Surrogate-model predictions

{"compound": "baddeleyite (ZrO2)", "system": "Y on Zr's site next to interstitial O", "method": "estimated HSE06", "pair binding energy (Y_Zr(0) + O_i(+2) → Y_Zr–O_i(+2)) [eV]": 0.77}